Rough figures, taken from calculations and perturbed at random

Task: estimate the approximate HSE06 result for B on Ge's site next to B on Si's site in zinc-blende SiGe (an ordered alloy) (remark: B_Si(-1) can rearrange into a lower defect).
Answer: binding energy at E_F = the conduction band's bottom -0.97 eV

Task: estimate the approximate HSE06 result for an interstitial H atom as a nearest neighbour of a single S atom replacing Ge in germanium.
Answer: Fermi-level-dependent binding energy at the valence band's top 1.22 eV

Task: estimate the approximate HSE06 result for one Ge atom in place of a host Zr atom with one N atom in place of a host O atom as its nearest neighbour in monoclinic ZrO2 (space group P21/c).
Answer: binding energy with the Fermi level at the conduction band's bottom -0.42 eV

Task: estimate the approximate HSE06 result for a single Al atom replacing Hf adjacent to a single Ta atom replacing Hf in polar orthorhombic HfO2 (space group Pca21) (remark: some electrons of Al_Hf–Ta_Hf(-5) may be the host's own; Al_Hf–Ta_Hf(-5) may not be converged; some electrons of Ta_Hf(-4) may be the host's own).
Answer: energy lowering upon pairing, Al_Hf(-1) + Ta_Hf(-4) → Al_Hf–Ta_Hf(-5) 0.2 eV

Task: estimate the approximate HSE06 result for C on Si's site next to interstitial H in α-quartz SiO2.
Answer: binding energy of the +1 complex 1.57 eV

Q: What does approximate HSE06 give for a single Mn atom replacing Ga paired with a vacant N site at nearest-neighbour distance in wurtzite GaN?
A: The binding energy (positive if they attract) (Fermi level at the conduction band's bottom) is 1.03 eV.

Task: estimate the approximate HSE06 result for a complex of the H interstitial and the F interstitial at nearest-neighbour separation in silicon.
Answer: Fermi-level-dependent binding energy at mid-gap 0.79 eV

Task: estimate the approximate HSE06 result for a nearest-neighbor pair of a P_Si substitution and oxygen at a carbon site in 4H-SiC.
Answer: binding energy (positive if they attract) (Fermi level at the valence band's top) -1.53 eV